## SbFeSe<sub>2</sub>O<sub>8</sub> (P-1, No. 2), at 300 kelvin
ML-r2SCAN+U results
κ<sub>ph</sub>: 2.8 W/mK

## CrPO4 (C2/m), at 300 K
ML-r2SCAN+rVV10 results
κ<sub>ph</sub>: 24 W/mK

## RbBr (Pm-3m), at 300 K
ML-r2SCAN+rVV10 results
κ<sub>ph</sub>: 1.3 W/mK

## SrO<sub>2</sub> (R-3, No. 148), at 300 kelvin
ML-r2SCAN results
κ<sub>ph</sub>: 5 W/mK

## Lu<sub>3</sub>NaSi<sub>2</sub>O<sub>9</sub> (P2<sub>1</sub>/c, No. 14), at 300 kelvin
ML-r2SCAN results
κ<sub>ph</sub>: 3.1 W/mK

## Na2RuTeO6 (R3), at 300 K
ML-r2SCAN results
κ<sub>ph</sub>: 5 W/mK

## La<sub>3</sub>WO<sub>9</sub>Al (P6<sub>3</sub>, No. 173), at 300 kelvin
ML-r2SCAN results
κ<sub>ph</sub>: 2.0 W/mK

## GeS (Pca21), at 300 K
ML-r2SCAN+rVV10 results
κ<sub>ph</sub>: 6 W/mK

## ZnGeO<sub>2</sub> (P1, No. 1), at 300 kelvin
ML-r2SCAN+U results
κ<sub>ph</sub>: 3.0 W/mK

## SrY2CuMoS8 (P42nm), at 300 K
ML-r2SCAN results
κ<sub>ph</sub>: 1.0 W/mK

## FeSi<sub>3</sub>As<sub>2</sub> (P1, No. 1), at 300 kelvin
ML-r2SCAN results
κ<sub>ph</sub>: 23 W/mK

## Sn<sub>3</sub>GeSe<sub>4</sub> (Pm, No. 6), at 300 kelvin
ML-r2SCAN+rVV10 results
κ<sub>ph</sub>: 1.8 W/mK

## ZnBeSe2 (Cm), at 300 K
ML-r2SCAN results
κ<sub>ph</sub>: 17 W/mK

## Bi<sub>3</sub>WO<sub>9</sub>B (P-1, No. 2), at 300 kelvin
ML-r2SCAN results
κ<sub>ph</sub>: 1.3 W/mK

## Sr3P4O13 (P-1), at 300 K
ML-r2SCAN results
κ<sub>ph</sub>: 0.9 W/mK

## BSeF (P3m1), at 300 K
ML-r2SCAN+rVV10 results
κ<sub>ph</sub>: 16 W/mK

## Rb2TiSi3O9 (P63/m), at 300 K
ML-r2SCAN results
κ<sub>ph</sub>: 2.4 W/mK

## BiLuSe3 (R3m), at 300 K
ML-r2SCAN+rVV10 results
κ<sub>ph</sub>: 3.0 W/mK

## InZnAgF<sub>6</sub> (P-31c, No. 163), at 300 kelvin
ML-r2SCAN results
κ<sub>ph</sub>: 1.3 W/mK

## AgFeNaCl<sub>4</sub> (Pnma, No. 62), at 300 kelvin
ML-r2SCAN+U results
κ<sub>ph</sub>: 0.7 W/mK

## Cd<sub>2</sub>Hg<sub>2</sub>SrTe<sub>5</sub> (I-4m2, No. 119), at 300 kelvin
ML-r2SCAN+rVV10 results
κ<sub>ph</sub>: 0.4 W/mK

## Rb<sub>2</sub>LiAl<sub>3</sub>F<sub>12</sub> (R-3m, no. 166), for T = 300 K
ML-r2SCAN results
κ<sub>ph</sub>: 1.9 W/mK

## Y3MoO6(BO3) (P63), at 300 K
ML-r2SCAN results
κ<sub>ph</sub>: 2.3 W/mK

## CoSbS (P2<sub>1</sub>3, No. 198), at 300 kelvin
ML-r2SCAN results
κ<sub>ph</sub>: 16 W/mK

## Ga<sub>6</sub>Ra<sub>2</sub>Si<sub>3</sub>Se<sub>6</sub>S<sub>15</sub> (P-1, No. 2), at 300 kelvin
ML-r2SCAN+rVV10 results
κ<sub>ph</sub>: 0.9 W/mK

## KEu(SO<sub>4</sub>)<sub>2</sub>·H<sub>2</sub>O (P2<sub>1</sub>/c, No. 14), at 300 kelvin
ML-r2SCAN results
κ<sub>ph</sub>: 1.1 W/mK

## GdB<sub>3</sub>O<sub>6</sub> (C2/m, No. 12), at 300 kelvin
ML-r2SCAN results
κ<sub>ph</sub>: 5 W/mK

## apatite-type Ca<sub>5</sub>As<sub>3</sub>O<sub>12</sub>F, at 300 kelvin
ML-r2SCAN results
κ<sub>ph</sub>: 1.2 W/mK

## PrKS<sub>2</sub> (R-3m, No. 166), at 300 kelvin
ML-r2SCAN+rVV10 results
κ<sub>ph</sub>: 4 W/mK

## AgLa<sub>3</sub>SiTe<sub>7</sub> (P6<sub>3</sub>, No. 173), at 300 kelvin
ML-r2SCAN results
κ<sub>ph</sub>: 1.1 W/mK

## HgRuTeO6 (P312), at 300 K
ML-r2SCAN results
κ<sub>ph</sub>: 5 W/mK

## SnZnSbP (I2<sub>1</sub>2<sub>1</sub>2<sub>1</sub>, No. 24), at 300 kelvin
ML-r2SCAN+rVV10 results
κ<sub>ph</sub>: 13 W/mK